Approximate values from a learned model for known or invented materials

Calculations on amorphous Ge31Te23S31Se15 with ML-r2SCAN+rVV10 (remark: a learned potential made the glass) yield a formation energy E_f of -0.15 eV atom⁻¹.
Calculations on amorphous Ni53Si47 with ML-r2SCAN meta-GGA (remark: a learned potential made the glass) yield a formation energy E_f of -0.34 eV atom⁻¹.
With ML-r2SCAN+rVV10, we obtain for amorphous Sb42Nb30Se28 (remark: a learned potential made the glass) a formation energy E_f of -0.28 eV atom⁻¹.
With ML-r2SCAN+rVV10, we obtain for amorphous Hf49B26Al17N8 oxynitride with 5% N (remark: a learned potential made the glass) a formation energy E_f of -3.16 eV atom⁻¹.
Calculations on amorphous 39.2La2O3-27.5Al2O3-33.3HfO2 (mol%) with ML-r2SCAN+rVV10 (remark: a learned potential made the glass) yield a formation energy E_f of -3.61 eV atom⁻¹.
With ML-r2SCAN+rVV10, we obtain for amorphous 63SiO2-37HfO2 (mol%) (remark: a learned potential made the glass) a formation energy E_f of -3.20 eV atom⁻¹.
Calculations on amorphous Al92Si8 oxynitride with 27% N with ML-r2SCAN+rVV10 (remark: a learned potential made the glass) yield a formation energy E_f of -2.64 eV atom⁻¹.
Calculations on amorphous Ni63Nb37 with ML-r2SCAN meta-GGA (remark: a learned potential made the glass) yield a formation energy E_f of -0.10 eV atom⁻¹.
With ML-r2SCAN+rVV10, we obtain for amorphous Sc35Si12S53 (remark: a learned potential made the glass) a formation energy E_f of -1.59 eV atom⁻¹.
With ML-r2SCAN+rVV10, we obtain for amorphous B9Se84Te7 (remark: a learned potential made the glass) a formation energy E_f of 0.00 eV atom⁻¹.
Calculations on amorphous Ge56Te30Si14 with ML-r2SCAN+rVV10 (remark: a learned potential made the glass) yield a formation energy E_f of 0.12 eV atom⁻¹.
Calculations on amorphous Ta79Co21 oxide with ML-r2SCAN+rVV10 (remark: a learned potential made the glass) yield a formation energy E_f of -2.88 eV atom⁻¹.
With ML-r2SCAN+rVV10, we obtain for amorphous 42.9P2O5-25.2La2O3-31.9ZrO2 (mol%) (remark: a learned potential made the glass) a formation energy E_f of -3.16 eV atom⁻¹.
With ML-r2SCAN meta-GGA, we obtain for amorphous Zr65Mo26N6Cu3 (remark: a learned potential made the glass) a formation energy E_f of -0.07 eV atom⁻¹.
Calculations on amorphous Al69Fe31 oxide with ML-r2SCAN+rVV10 (remark: a learned potential made the glass) yield a formation energy E_f of -2.91 eV atom⁻¹.
Calculations on amorphous K49B29Si22 oxide with ML-r2SCAN+rVV10 (remark: a learned potential made the glass) yield a formation energy E_f of -2.54 eV atom⁻¹.